# Estimates from a network trained on simulations for real and hypothetical materials

Q: What does ML-DFT-HSE06 give for Rb2MnVS4 (space group Fddd)?
A: The estimated bandgap is 1.63 eV.

Q: What does ML-HSE06+D3 give for monoclinic Ag2GeS3 (space group P21/c)?
A: The estimated bandgap is 2.03 eV.

Q: What does ML-DFT-HSE06 give for orthorhombic Zn2AuI6 (zinc gold iodide) (space group Ima2)?
A: The estimated bandgap is 0.89 eV.

Q: What does ML-DFT-HSE06 give for monoclinic AgHgVO4 (silver mercury vanadium oxide) (space group C2/c)?
A: The estimated bandgap is 2.79 eV.

Task: estimate the ML-G0W0 with spin-orbit coupling result for tetragonal Al4SnSb2Te (space group I-4).
Answer: estimated bandgap 1.54 eV

Q: What does ML-DFT-HSE06 give for triclinic Rb8Al8N15(N2) (space group P1)?
A: The estimated bandgap is 0.87 eV.

Task: estimate the ML-DFT-HSE06 result for Y2Sb13As9P (space group R-3m).
Answer: estimated bandgap 0.00 eV

Q: What does ML-DFT-HSE06 give for monoclinic CsKCoCl4 (cesium potassium cobalt chloride) (space group P21/m)?
A: The estimated bandgap is 4.74 eV.